Estimates, from a fitted model

Columns: ML-estimated fundamental gap [eV]; ML-estimated Debye temperature [K]
HgBr0.8Cl0.2 (I4/mmm, no. 139) = 2.76 107
Mg0.22Ni0.78O = 3.89 647
Li4.37Ga0.89Sn0.24Se3.99Te0.01 = 2.66 268
Hg0.51Zn0.49Te = 0.65 168
Ge0.2Te0.21Pb0.79Se0.8 = 0.36 170
SbNi2N3 = 1.11 455
AgAl0.73Ga0.27Te2 = 1.88 184
B0.98PPd0.02 = 2.05 918
In0.7Tm0.3Te = 0.36 164
Sr4V2(Ir2O7)3 (Fdd2, no. 43) = 0.28 343
BiS0.6O0.4Br = 1.85 152
C2/c Ge3CrO6 = 2.68 429
CuIn0.88Al0.12Se2 = 1.13 226
NaLaTeO = 2.96 228
BaP0.85Ge0.15Se3 = 2.27 180
Cd2Re0.4Os1.6O7 = 0.40 370
Sm2Te2IO9 = 3.47 323
Rb0.92Cs0.08InS2 (C2/c, no. 15) = 3.24 188
HfSe5 = 0.71 156
Co(YO3)2 = 1.43 432
Sb1.8In0.2Se3 = 1.05 176
Na2MnP2O7 = 5.15 444
Cr1.8Al0.2Ag2O7 = 1.56 255
CrCBr3NCl = 2.01 166
Al2Zn3S6 = 3.90 340
SrAg8GeSe3S4 = 1.24 175
Sr2SmGaPd2Se7 = 1.28 216
AsPbSe3 = 1.19 165
MnIn2PbS4.8Se0.2 = 1.53 220
PdBr4 = 1.15 130
Mg3Nb2Cl16 = 3.17 210
Rb2NaBiBr3.68I2.32 = 2.23 127